Machine-learning estimates, not calculations

Crystal & Method & Remark & Work of interfacial separation [J/m²] \\
\hline
Pm-3m NdZn(100) on R-3c Al2O3(11-23) & estimated r2SCAN+rVV10 & this method failed a lab check: work of separation & 2.28 \\
trigonal NiTe$_{2}$(0001)/cubic GaN(110) interface & estimated r2SCAN+rVV10 & this method failed a lab check: work of separation & 0.59 \\
hexagonal InN(11$\bar{2}$0)/cubic ThO$_{2}$(110) interface & estimated r2SCAN+rVV10 & - & 1.09 \\
orthorhombic BaZnOS(001)/orthorhombic La$_{3}$TaO$_{7}$(110) interface & estimated r2SCAN+rVV10 & - & 0.74 \\
Im-3m W(110) on Pbca ZnSb(100) & estimated r2SCAN+rVV10 & this method failed a lab check: work of separation & 2.58 \\
hexagonal VP(10$\bar{1}$0)/cubic Cs(100) interface & estimated r2SCAN+rVV10 & - & 1.06 \\
Fm-3m Ir(110) on Pnma Ir2Si(001) & estimated r2SCAN+rVV10 & - & 5.55 \\
monoclinic PbTi$_{3}$O$_{7}$(100)/orthorhombic YScO$_{3}$(100) interface & estimated r2SCAN+rVV10 & - & 1.49 \\